Estimates for ideal, clean interfaces

Compound  Method  Remark  Interface separation energy [J/m²]
P-3m1 Ag2F(10-10) deposited on F-43m BeTe(100)  ML-estimated r²SCAN+rVV10  this method failed a lab check: work of separation  2.38
R-3m RbLaSe2(0001) deposited on P2_1/m In6S7(001)  ML-estimated r²SCAN+rVV10  -  0.24